Task: estimate the ML-HSE06 result for Hf2Ga2Ni6B4Pt5 (P2_1).
Answer: predicted band gap 0.00 eV

Task: estimate the ML-HSE06 result for SnPbS2 (P2_1/c).
Answer: predicted band gap 1.52 eV

Q: What does ML-HSE06 give for ordered Zn1.5Mg1.5Sb3O8 (Pccm)?
A: The predicted band gap is 3.30 eV.

Q: What does ML-HSE06 give for Ni8Y7BN8 (P4_2/mmc)?
A: The predicted band gap is 0.00 eV.

Task: estimate the ML-HSE06 result for Fr4Tl2Hg6F21 (P-43m).
Answer: predicted band gap 0.00 eV

Q: What does ML-HSE06 give for BiTmSe3 (R3m) (remark: 4f levels left out)?
A: The predicted band gap is 1.61 eV.

Q: What does ML-HSE06 give for HgMnCaAs2 (P2/c)?
A: The predicted band gap is 0.88 eV.

Task: estimate the ML model of an optimally tuned hybrid with spin-orbit coupling result for Bi2GeO5 (C2/c).
Answer: predicted band gap 4.10 eV